# Machine-learning estimates for materials that may not exist

[ML-r2SCAN] tetragonal Mg3Rh2Hg in P4/mmm: ε_2 at 3 eV excluding the intraband (Drude) term = 8.9
[ML-r2SCAN] orthorhombic ThMg2Ga in Pnna: ε_2 at 3 eV excluding the intraband (Drude) term = 11.3
[ML-r2SCAN] U2W3Si4 in P21/c: ε_2 at 3 eV excluding the intraband (Drude) term = 15.7
[ML-r2SCAN] monoclinic Ba3SrCu2 in C2/m: ε_2 at 3 eV excluding the intraband (Drude) term = 4.26
[ML-r2SCAN] tetragonal Al9NiAg6Sb2Pd6 in P-4m2: ε_2 at 3 eV excluding the intraband (Drude) term = 11.2
[ML-r2SCAN] Mg32TiSi8Ag3 in P422: ε_2 at 3 eV excluding the intraband (Drude) term = 14.5
[ML-r2SCAN] orthorhombic PdPtAg4 in Amm2: ε_2 at 3 eV excluding the intraband (Drude) term = 9.1
[ML-r2SCAN+rVV10] hexagonal Ba2PdGaP2 in P-6m2: ε_2 at 3 eV excluding the intraband (Drude) term = 7.9
[ML-r2SCAN] rhombohedral Ho3Sr4 in R-3: ε_2 at 3 eV excluding the intraband (Drude) term = 5.25
[ML-r2SCAN] CaMg3Au2 in Pmc21: ε_2 at 3 eV excluding the intraband (Drude) term = 4.95
[ML-r2SCAN] Y3V4InNi28 in Aea2: ε_2 at 3 eV excluding the intraband (Drude) term = 16.1
[ML-r2SCAN] orthorhombic TiMoPtAl in Pmmm: ε_2 at 3 eV excluding the intraband (Drude) term = 18.8
[ML-r2SCAN] Sc4In2PtZn in R-3m: ε_2 at 3 eV excluding the intraband (Drude) term = 12.0
[ML-r2SCAN] tetragonal SrCuAgSn2 in I-4m2: ε_2 at 3 eV excluding the intraband (Drude) term = 12.6
[ML-r2SCAN+rVV10] monoclinic Sr2InSbAs in C2: ε_2 at 3 eV excluding the intraband (Drude) term = 11.1
[ML-r2SCAN] Ga5Sb in P-62m: ε_2 at 3 eV excluding the intraband (Drude) term = 6.49